These calculated values have been blurred a little, so none is exact.

What does approximate HSE06 give for the energy barrier for migration within the (0 0 1) plane of the scandium–vacancy pair moving on the beryllium sublattice in BeO (No. 186, wurtzite, charge state -1)? 2.16 eV.
At the approximate HSE06 level, the energy barrier for migration within the (0 0 1) plane for Cr$_\text{i}$ diffusion in BeO (No. 186, wurtzite, charge state +3, unpaired electrons: 3) is 2.19 eV.
Next is Ti$_\text{i}$ diffusion in LaAlO$_{3}$ (No. 167, rhombohedral, charge state +4) (remark: In r2SCAN a form with the displaced host atom further from the guest, or the host further rearranged, lies up to 0.3 eV below the lowest compact form), where approximate HSE06 puts the 3D migration energy barrier E$_{m}$ at 2.24 eV.
In the approximate r2SCAN description of Co$_\text{i}$ diffusion in BAs (No. 216, zinc-blende, charge state +1, unpaired electrons: 2), the 3D migration energy barrier E$_{m}$ is 2.13 eV.
The approximate r2SCAN value of the energy barrier for migration within the (0 0 1) plane for Ti$_\text{i}$ diffusion in BN (No. 194, hexagonal, charge state +2, unpaired electrons: 2) is 0.9 eV.
Approximate r2SCAN | interstitial vanadium diffusion in C (No. 227, diamond-cubic, charge state 0, unpaired electrons: 1) | 3D migration energy barrier E$_{m}$ | about 2.0 eV
If approximate HSE06 is used for H$_\text{i}$ diffusion in BAs (No. 216, zinc-blende, charge state -1), the resulting 3D migration energy barrier E$_{m}$ is 1.23 eV.
The energy barrier for migration within the (0 0 1) plane for Co migration by the interstitial mechanism in AlN (P63mc, wurtzite, charge 0, unpaired electrons: 1) (remark: The lowest form's or the saddle's largest moves, in the smaller cell and then in HSE06, add up to over 0.8 Å, so HSE06's value is less sure), according to approximate r2SCAN, is about 0.28 eV.
The approximate r2SCAN data give the 3D migration energy barrier E$_{m}$ for the aluminum–vacancy pair moving on the iridium sublattice in Ir (No. 225, fcc) as about 1.9 eV.
For Ta migration by the interstitial mechanism in GeO2 (P42/mnm, rutile, charge +3), the energy barrier for migration along [0 0 1] at the approximate HSE06 level of theory is about 2.7 eV.
Estimated energy barrier for migration along [1 0 0] for Fe$_\text{i}$ diffusion in HfZrO$_{4}$ (No. 7, ordered ferroelectric, charge state +3, unpaired electrons: 1) (remark: If the spin changes on the way, to 3 unpaired electrons, the barrier in r2SCAN in the smaller cell could be as low as 2.37 eV; If the spin changes on the way, to 5 unpaired electrons, the barrier in r2SCAN could be as low as 2.23 eV; If the spin changes on the way, to 5 unpaired electrons, the barrier in HSE06 could be as low as 2.06 eV) (approximate r2SCAN): about 3.11 eV.
